crystal; symmetry; functional; result
Zn3FeHfO6; R3m; ML-DFT (r2SCAN); maximum shear piezoelectric charge constant 4.8 pC/N
CaAl8Zn14Ga11Ni2; P6/mmm; ML-DFT (r2SCAN); Poisson's ratio 0.321
Ta₉Ti₇V₁₄N₃O₇; P4/mmm; ML-DFT (r2SCAN); formation energy with SOC -1.23 eV/atom
KNaTiF₆; Pbcm; ML-DFT (r2SCAN); energy difference between the first and second conduction bands 0.00 eV